A fitted model's guesses for known or invented materials

Q: What does ML-HSE06+SOC give for the Al₀.₆₈₇₅In₀.₃₁₂₅P/In₀.₁₂₅Ga₀.₈₇₅As₀.₉₃₇₅P₀.₀₆₂₅ heterojunction, coherently strained to (110)-oriented Ge (remark: this method failed a lab check)?
A: The CBM of In₀.₁₂₅Ga₀.₈₇₅As₀.₉₃₇₅P₀.₀₆₂₅ relative to In₀.₃₁₂₅Al₀.₆₈₇₅P is -0.2 eV.

Q: What does ML-r2SCAN give for the ZrO₂–LuW interface (remark: a learned potential made the glass; this method failed a lab check)?
A: The effective metal work function is 3.6 eV.

Task: estimate the ML-r2SCAN result for a-Zn₀.₅Sn₀.₂₉In₀.₂₁O₁.₃₉₅ (remark: a learned potential made the glass).
Answer: dielectric constant κ (static) 15

Q: What does ML-r2SCAN give for triclinic La₂SiO₄CN₂ (P1̄)?
A: The ε_inf is 3.8.